Learned estimates of DFT results for real and hypothetical materials (not first-principles results):

YIn3 on c-BN(001) | ML-r²SCAN with HSE06 band edges (remark: this method failed a lab check) | electron barrier: 3.18 eV
tetragonal BeCAs2 (space group I-42d), carbon-site vacancy, in the growth that favours it most | ML-r²SCAN with HSE06 band edges (remark: further charges may be stable) | formation energy with Fermi level in mid gap: 1.37 eV
(Nb2O5)0.65(HfO2)0.291(Ta2O5)0.06 glass | ML-r²SCAN+rVV10 (remark: a learned potential made the glass) | Young's modulus: 76 GPa
tetragonal CaSrTi2O6(213) (space group I4mm) | ML-r2SCAN | ionization energy: 6.42 eV
Hf0.63Ta0.37O1.873N0.208 glass | ML-r²SCAN with HSE06's shift (remark: a learned potential made the glass; this method failed a lab check) | predicted Tauc gap: 4.12 eV
monoclinic TeS5 (space group C2) | ML-r²SCAN and r²SCAN+rVV10 | electronic permittivity: 7.05
tetragonal BeGeO2 (space group I-42d), germanium on the oxygen site | ML-r²SCAN with HSE06 band edges (remark: further charges may be stable) | transition level above valence band (0/-1): 1.85 eV
trigonal Na5Ti4TeO8 (space group P-31m) | ML-r2SCAN | formation energy: -2.52 eV/atom